Machine-learning estimates, not calculations

Formula  Method  Remark  Work of separation [J m-2]
hexagonal Mg (10-11) on a rhombohedral ZnSnF6 (01-12) substrate  estimated r2SCAN+rVV10  this method failed a lab check: work of separation  3.31
Co(0001) on TiSi(001) (FeB structure)  estimated r2SCAN+rVV10  this method has passed no lab check, and failed one on pairs that react  3.5
orthorhombic BaPd (010) on a hexagonal AuSn (0001) substrate  estimated r2SCAN+rVV10  -  2.08
L12 HfIr3 (110) on a cubic YB12 (100) substrate  estimated r2SCAN+rVV10  -  4.81
film of Ga (010) on TiN (110)  estimated r2SCAN+rVV10  this method has passed no lab check, and failed one on pairs that react  2.27
Pmn21 Ag3AsS4(110) on Pna21 ZnSiN2(100)  estimated r2SCAN+rVV10  -  1.11
P63/mmc Sr(10-11) on Pbam Ti9Se2(010)  estimated r2SCAN+rVV10  -  1.4
Cmcm YSi(111) on P63/mmc Ti3Al(10-10)  estimated r2SCAN+rVV10  -  2.96
tetragonal MnPd (001) on an antiperovskite Ti3InN (110) substrate  estimated r2SCAN+rVV10  -  3.86
cubic YIr2 (110) on a rock-salt MgO (100) substrate  estimated r2SCAN+rVV10  this method failed a lab check: work of separation  1.18
tetragonal Nb5Se4 (110) on a hexagonal TiSe (10-10) substrate  estimated r2SCAN+rVV10  -  1.15
P63/mmc Ti(0001) on Pnnm CuSe2(010)  estimated r2SCAN+rVV10  -  4.17
orthorhombic SrNbO3 (010) on a hexagonal Zr (0001) substrate  estimated r2SCAN+rVV10  -  2.95
Fm-3m Rh(100) on P4/nmm ZrSiSe(001)  estimated r2SCAN+rVV10  -  2.03
P-31m Ta2N(10-10) on Im-3m Nb(110)  estimated r2SCAN+rVV10  -  4.33
cubic LaCd (111) on a L21 Co2FeAl (100) substrate  estimated r2SCAN+rVV10  -  3.11